Surrogate-model predictions for possibly hypothetical materials (not calculations)

According to ML-r2SCAN+rVV10, a-Si₀.₆₃B₀.₃₇OxNy (N/(N+O) = 0.82) (remark: a learned potential made the glass) has an average bond length d_avg of 1.644 Å. At the ML-r2SCAN+rVV10 level, Bi3 Co1 (space group Pnma) shows a crystal binding energy relative to isolated atoms of 3.03 eV/atom. According to ML-r2SCAN+rVV10 shifted to the HSE06 gap, F6 Hg3 O2 Sn1 (space group P3̄m1) has a predicted energy difference ΔE (absorption onset minus band gap) of 0.772 eV. At the ML-r2SCAN meta-GGA level, Mg4 Na10 O9 (space group P4₂/nmc) shows an elastic constant C44 of 37.8 GPa. According to ML-r2SCAN+U and PBEsol+U, La5Zr4O16 (space group P1) has a square of the largest thickness-shear coupling factor k of 6.7 %. According to ML-r2SCAN meta-GGA, HfAsS (space group Immm) has a reflectance R(λ_dip) of 37.1 %. According to ML-r2SCAN+rVV10, a-P₄₂S₅₈ (remark: a learned potential made the glass) has an average atomic coordination of 2.5. At the ML-r2SCAN meta-GGA level, Pr3ReO8 (space group P21/c) (remark: 4f levels left out) shows a predicted smallest valence-to-conduction band separation at the same k-point of 2.13 eV.